ML-r²SCAN predicts that a-SiO2/(Dy,U)Ox/a-HfO2 (Dy:U = 75:25 in the interlayer) (remark: a learned potential made the glass; this method failed a lab check; the HfO2 is largely crystalline) has a threshold shift of -0.26 V.